Estimates, from a fitted model

compound | ML-estimated electron effective mass [m₀]
Mg₂Si₀.₉₉Ge₀.₀₁ = 0.380
In8SbP0.56As6.44 = 0.0235
Pb₀.₇₉Sn₀.₂₁Se = 0.0479
CuGa₂O₄ = 6.4
AlIn3Sb4 = 0.0382
C₂₁Se₈ (I4/m, No. 87) = 1.78
In₀.₂₁Ga₀.₇₉N = 0.174
Zn₀.₉₁Cd₀.₀₉Se = 0.140
SnGa₃Zn₆Y₃O₁₇ = 0.332
ZnGa₁.₂In₀.₈Se₄ = 0.158
Ag₆CaTe₂O₁₀ = 0.446
KGe₂As₃ = 0.314
HfRb₃SbBr₄ = 0.89
CeAs2Br2O8 = 17.1
Ni₀.₀₂Mg₀.₉₈O = 0.61
Mg7Se3S4 = 0.371
CdIn1.4Ga0.6Se4 = 0.140
Be₆Rb₃KF₁₆ = 0.58
Cr₂Hg₀.₈Cd₀.₂Se₄ = 0.155
Si₀.₁C₀.₉ = 0.67
Cs2AgAs = 0.345
Sn₂Zn₃Er₆S₁₄ = 0.75
N₅SbSeSn₃ = 0.155
WAuYO₆ = 2.23
Rb₀.₃K₀.₇Br = 0.407
In0.67Ga0.33N = 0.097
ZnAg₂Se₂ = 0.123
Cs6GaNi0.6Sb2.4 = 0.51
Ba₀.₀₁₃In₀.₉₈₇Te = 0.258
ZnSiSb₂ = 0.237
C₁.₉₈O₀.₀₂N₂S = 1.69
Sr₀.₉La₀.₁SnO₃ = 0.368